compound & space group & theory & RI at 589 nm \\
\hline
Yb2TeO6 & P-1 & ML-r2SCAN shifted to the HSE06 gap & 1.88 \\
RbPaAs2Se6 & R-3 & ML-r2SCAN shifted to the HSE06 gap & 3.22 \\
MgCaSi & Pnma & ML-r2SCAN shifted to the HSE06 gap & 5.11 \\
KScP2Se7 & C2 & ML-r2SCAN+rVV10 shifted to the HSE06 gap & 2.80 \\
AlLa$_3$Te$_6$ & Cmc2$_1$ & ML-r2SCAN+rVV10 shifted to the HSE06 gap & 3.34 \\
EuFeGeO4 & P4122 & ML-r2SCAN+U shifted to the HSE06 gap & 1.95 \\
Cu$_3$SbS$_3$ & P2$_1$2$_1$2$_1$ & ML-r2SCAN+rVV10 shifted to the HSE06 gap & 3.40 \\
Pa$_2$CaSr$_3$O$_9$ & P-3m1 & ML-r2SCAN shifted to the HSE06 gap & 1.92 \\